# Output of a DFT surrogate for materials that may not exist (not calculations)

* ZnxCd1−xSe (x = 0.5625)/InAs1−xSbx (x = 0.1875) heterojunction on a (001) InP substrate: ML-HSE06 + SOC (remark: this method failed a lab check) conduction-band edge of the second layer above that of the first layer -0.45 eV
* ZnSe1−xTex (x = 0.25)/Si1−xGex (x = 0.5) heterojunction on a (001) InP substrate: ML-HSE06 + SOC (remark: this method failed a lab check) conduction-band edge of the second layer above that of the first layer -0.48 eV
* AlAs1−xPx (x = 0.125)/InxGa1−xP (x = 0.125) heterojunction on a (001) InP substrate: ML-HSE06 + SOC (remark: this method failed a lab check) conduction-band edge of the second layer above that of the first layer -0.10 eV
* In0.375Ga0.625As/Si0.3125Ge0.6875 on Ge(110): ML-HSE06 + SOC (remark: this method failed a lab check) conduction-band edge of the second layer above that of the first layer 0.20 eV
* InxAl1−xP (x = 0.5625)/AlAs1−xSbx (x = 0.1875) heterojunction on a (001) GaAs substrate: ML-HSE06 + SOC (remark: this method failed a lab check) conduction-band edge of the second layer above that of the first layer -0.11 eV
* Zn0.375Mg0.625Se0.625Te0.375/InxGa1−xAs (x = 0.375) heterojunction on a (001) ZnTe substrate: ML-HSE06 + SOC (remark: this method failed a lab check) conduction-band edge of the second layer above that of the first layer -1.12 eV
* GaAs0.5P0.4375Sb0.0625/In0.4375Al0.5625As0.375P0.625 heterojunction on a (110) Si0.75Ge0.25 substrate: ML-HSE06 + SOC (remark: this method failed a lab check) conduction-band edge of the second layer above that of the first layer -0.33 eV
* zinc telluride/InxAl1−xAs (x = 0.625) heterojunction on a (001) In0.625Al0.375As0.4375P0.5625 substrate: ML-HSE06 + SOC (remark: this method failed a lab check) conduction-band edge of the second layer above that of the first layer -1.02 eV
* CdxMg1−xTe (x = 0.625)/In0.5Al0.5As0.4375Sb0.5625 heterojunction on a (001) GaSb substrate: ML-HSE06 + SOC (remark: this method failed a lab check) conduction-band edge of the second layer above that of the first layer -0.36 eV
* ZnxCd1−xTe (x = 0.0625)/Hg0.5Cd0.5Se0.1875Te0.8125 heterojunction on a (110) Zn0.4375Cd0.5625Te substrate: ML-HSE06 + SOC (remark: this method failed a lab check) conduction-band edge of the second layer above that of the first layer -0.78 eV
* InxGa1−xAs (x = 0.75)/AlAs1−xSbx (x = 0.1875) heterojunction on a (001) In0.25Al0.75As substrate: ML-HSE06 + SOC (remark: this method failed a lab check) conduction-band edge of the second layer above that of the first layer 0.79 eV
* In0.25Al0.75As0.9375P0.0625/zinc selenide heterojunction on a (110) Ge substrate: ML-HSE06 + SOC (remark: this method failed a lab check) conduction-band edge of the second layer above that of the first layer -0.12 eV
* CdxMg1−xTe (x = 0.125)/ZnxMg1−xTe (x = 0.0625) heterojunction on a (110) CdTe substrate: ML-HSE06 + SOC (remark: this method failed a lab check) conduction-band edge of the second layer above that of the first layer 0.07 eV
* CdS0.25Se0.375Te0.375/In0.6875Al0.3125As0.875Sb0.125 heterojunction on a (001) InP substrate: ML-HSE06 + SOC (remark: this method failed a lab check) conduction-band edge of the second layer above that of the first layer 0.13 eV
* Al0.75Ga0.25As0.9375P0.0625/In0.6875Al0.125Ga0.1875As heterojunction on a (001) InP substrate: ML-HSE06 + SOC (remark: this method failed a lab check) conduction-band edge of the second layer above that of the first layer -0.63 eV
* In0.5Ga0.5As0.875P0.125/In0.375Al0.625As0.5P0.5 on ZnSe(001): ML-HSE06 + SOC (remark: this method failed a lab check) conduction-band edge of the second layer above that of the first layer 0.48 eV
* HgxCd1−xS (x = 0.5)/InAs1−xPx (x = 0.5625) heterojunction on a (001) Hg0.5Cd0.5S substrate: ML-HSE06 + SOC (remark: this method failed a lab check) conduction-band edge of the second layer above that of the first layer 0.46 eV
* In0.1875Ga0.8125As0.8125Sb0.1875/AlP0.3125Sb0.6875 on GaAs(001): ML-HSE06 + SOC (remark: this method failed a lab check) conduction-band edge of the second layer above that of the first layer 0.09 eV
* AlAs1−xPx (x = 0.125)/Si1−xGex (x = 0.8125) heterojunction on a (001) GaAs substrate: ML-HSE06 + SOC (remark: this method failed a lab check) conduction-band edge of the second layer above that of the first layer 0.10 eV
* Al0.125Ga0.875As/In0.125Al0.3125Ga0.5625As0.6875P0.3125 on Ge(110): ML-HSE06 + SOC (remark: this method failed a lab check) conduction-band edge of the second layer above that of the first layer 0.22 eV
* CdS0.625Se0.1875Te0.1875/In0.875Ga0.125As0.875P0.125 heterojunction on a (001) In0.125Ga0.875As substrate: ML-HSE06 + SOC (remark: this method failed a lab check) conduction-band edge of the second layer above that of the first layer -0.08 eV
* GaAs0.625Sb0.375/In0.8125Ga0.1875As0.375P0.625 on Ge(001): ML-HSE06 + SOC (remark: this method failed a lab check) conduction-band edge of the second layer above that of the first layer -0.35 eV
* Al0.5625Ga0.4375N/Cd0.0625Zn0.9375O on Al0.4375Ga0.5625N(0001): ML-HSE06 + SOC (remark: this method failed a lab check) conduction-band edge of the second layer above that of the first layer -1.25 eV
* Al0.0625Ga0.9375As/In0.3125Al0.6875As0.125P0.875 on GaAs(001): ML-HSE06 + SOC (remark: this method failed a lab check) conduction-band edge of the second layer above that of the first layer -0.01 eV